Compound, Symmetry, System, Theory, Remark, Result
Ba4Mo3S7, P-421m, -, ML-r2SCAN+rVV10, without LO-TO splitting, highest zone-center phonon 397 cm⁻¹
interface of In0.875Ga0.125As0.125P0.875 with GaAsSb (Sb fraction 0.9375) grown on InP(001), -, -, ML-HSE06 + spin-orbit coupling, this method failed a lab check, electron barrier from the first layer into the second 0.55 eV
monoclinic Sc8Cu2Ga intermetallic, C2/m, (110) face, ML-RPBE, -, adsorption energy of S by RPBE -3.58 eV
MoTe2 monolayer supported on NiSi2(111), -, -, ML-r2SCAN+rVV10 with HSE06 band edges, this method failed a lab check, electron barrier 0.61 eV
cubic CrPSe, P213, As at the Cr position (As(Cr)), ML-r2SCAN+rVV10 with HSE06 band edges, further charges may be stable, transition level above valence band (+1/0) 0.90 eV
β-Al0.25Ga1.75O3/β-Al0.75In0.5Ga0.75O3 on β-Al1.25In0.25Ga0.5O3(001), -, -, an ML model of a dielectric-dependent hybrid + spin-orbit coupling, this method failed a lab check, hole barrier from the first layer into the second -0.17 eV
trigonal francium rubidium sodium antimonide (FrRbNaSb), P-3m1, -, ML-HSE06, -, estimated band gap 0.74 eV
Pd(001) on a SiC(10−10) (4H type) substrate, -, -, ML-r2SCAN+rVV10 with HSE06 band edges, -, electron barrier 1.95 eV
non-crystalline Te44Sb18Ge17Se15Si6, -, -, ML-r2SCAN+D3, a learned potential made the glass, formation energy -0.03 eV/atom
HgNpO2(TeO3)2, C2/m, -, ML-r2SCAN+rVV10, -, electron effective mass 4.6 electron masses
Au(111)/BaTiSi3O9(0001) interface, -, -, ML-r2SCAN+rVV10 with HSE06 band edges, this method failed a lab check, electron barrier 2.15 eV
cubic HfZrRuCu intermetallic, F-43m, -, ML-r2SCAN, -, plasma frequency 4.73 eV
non-crystalline La2O3/Al2O3-doped SiO2 (3.7 mol% La2O3 and 3.2 mol% Al2O3), -, -, ML-r2SCAN, a learned potential made the glass, estimated gap with tail states 4.68 eV
orthorhombic Ti6PbBi intermetallic, Amm2, -, ML-r2SCAN, -, plasma frequency 1.71 eV
monoclinic yttrium nickel hafnium nitride (Y3NiHfN5), C2/m, "neutral N vacancy defect (Vac(N)), at the N-rich extreme", ML-r2SCAN, -, formation energy 1.58 eV
NdAlTe2, Cmcm, (111) surface, ML-r2SCAN+rVV10, -, work function 3.48 eV
Zr2Rh/ZnSe(001), -, -, ML-r2SCAN, -, interface energy -0.30 J/m²
"W2B on Si(110), with segregated Sb", -, -, ML-r2SCAN with HSE06 band edges, this method failed a lab check, electron barrier 0.32 eV
interface of SiGe (Ge fraction 0.0625) with SiSn (Sn fraction 0.0625) grown on Si(001), -, -, ML-HSE06 + spin-orbit coupling, this method failed a lab check, hole barrier from the first layer into the second -0.20 eV
tetragonal magnesium copper germanide (MgCu5Ge2), P4/mmm, -, ML-r2SCAN, -, formation energy 0.03 eV per atom
Bi2TeO6(010)/Cu(110) interface, -, -, ML-r2SCAN+rVV10, this method failed a lab check, work of separation 1.87 J/m²
orthorhombic hafnium molybdenum cobalt silicide (HfMoCo2Si2), Cmc21, -, ML-r2SCAN+rVV10, -, formation energy -0.62 eV per atom
non-crystalline Al2O3/HfO2-doped Y2O3 (11.3 mol% Al2O3 and 11.3 mol% HfO2), -, -, ML-r2SCAN+rVV10, a learned potential made the glass, formation energy -3.76 eV/atom
Zn2SnO4(100) [spinel (110)]/SrBi2Ta2O9(100) heterointerface, -, -, ML-r2SCAN+rVV10 with HSE06 band edges, -, valence offset (film less substrate) 0.46 eV
beta-nickel niobate, -, -, ML-r2SCAN+U, without LO-TO splitting, highest zone-center phonon 874 cm⁻¹
CuInSe2(101)/La2Si2O7(011) interface, -, -, ML-r2SCAN+rVV10, this method failed a lab check, work of separation 0.68 J/m²
ThTiSi2O7, C2, -, ML-r2SCAN+U, -, shear modulus 60 GPa
NaCaSi4, R3m, "Ca and Si on each other's sites, charge: 0", ML-r2SCAN, -, energy to exchange two nearby atoms 2.50 eV
tetragonal Ni4Pb intermetallic, I4/m, (310) face, ML-r2SCAN, -, surface energy 1.16 J/m²
non-crystalline Mo69Sr15N8H8 (2.891 g/cm3), -, -, ML-r2SCAN+rVV10, a learned potential made the glass, formation energy 0.32 eV/atom
trigonal magnesium mercury fluoride (Mg2HgF6), P-31m, -, ML-HSE06, -, estimated band gap 5.16 eV
interface of Ba0.5Pb0.5HfO3 with Sr0.5Pb0.5Zr0.25Hf0.75O3 grown on BaHf0.25Ti0.75O3(001), -, -, an ML model of a dielectric-dependent hybrid + spin-orbit coupling, this method failed a lab check, electron barrier from the first layer into the second 0.29 eV